Estimated by a model fitted to DFT

* monoclinic HfO2, N interstitial beside Ba in place of one Hf atom: ML-HSE06 binding energy for E_F pinned at the host's own trapped hole's level 0.54 eV
* hexagonal GaN, Sn in place of one Ga atom beside Li substituting for Ga: estimated HSE06 (remark: shallow levels aren't counted) transition level above valence band (0/-1) 0.79 eV
* Al2O3 (R-3c), Sr hopping via vacancies, corundum, on Al's site, paired with a vacancy of Al, charge -4: ML-HSE06 migration enthalpy 2.65 eV
* HfZrO4 (Pc), first-neighbour pair formed by Li on the Hf sublattice and P at a site normally held by O, an ordered alloy: surrogate HSE06 binding energy (positive if they attract) (between neutral defects) 6.72 eV
* wurtzite AlN (P63mc), 1NN complex of Al substituting for N with one Ge atom in place of a host Al atom: ML-HSE06 energy lowering upon pairing, Al_N(-1) + Ge_Al(-1) → Al_N–Ge_Al(-2) 2.54 eV
* 4H-SiC (P63mc), nearest-neighbour pair of one C atom in an interstitial position and a single Ni interstitial: ML-predicted HSE06 binding energy, neutral complex from neutral partners 1.6 eV
* fluorite CaF2, +2 state of diffusing Ge interstitials: ML-predicted r2SCAN diffusion barrier 1.74 eV
* SiO2 (P3221), migration of interstitial Au, α-quartz, charge 0: estimated r2SCAN migration barrier 0.33 eV
* monoclinic ZrO2, Mg at a Zr site next to a Zr_i interstitial: ML-HSE06 binding energy (positive if they attract) (Mg_Zr(-2) + Zr_i(+2) → Mg_Zr–Zr_i(0)) 1.76 eV
* β-Ga2O3 (C2/m), C on O's site next to interstitial C: ML-HSE06 complex binding energy for total charge +1 1.64 eV
* h-BN (P63/mmc), complex of a B atom occupying a N site and Sr on the B site: surrogate HSE06 fixed-charge binding energy for B_N(0) + Sr_B(0) → B_N–Sr_B(0) 2.63 eV
* rhombohedral LaAlO3, nearest-neighbour pair of B substituting for La and the Hf_Al substitutional defect: ML-predicted HSE06 (remark: shallow levels aren't counted) +3/+2 level, VBM-referenced 0.18 eV
* zinc-blende ZnS, nearest-neighbour configuration of an extra Cr atom between lattice sites and a single Y atom replacing Zn: ML-HSE06 neutral-state association energy 0.92 eV
* C (Fd-3m), nearest-neighbor pair of a Li atom at an interstitial site and S in place of one C atom: surrogate HSE06 (remark: shallow levels aren't counted) E(+1/0) − E_VBM 3.59 eV
* diamond cubic Si (Fd-3m), complex of S occupying one Si site and one Ti atom in place of a host Si atom at nearest-neighbour separation: surrogate HSE06 binding energy (positive if they attract) (S_Si(0) + Ti_Si(0) → S_Si–Ti_Si(0)) 0.96 eV
* B1 MgO, Ge_Mg-Be_i complex: surrogate HSE06 (remark: shallow levels aren't counted) ε(0/-2) − E_V 6.06 eV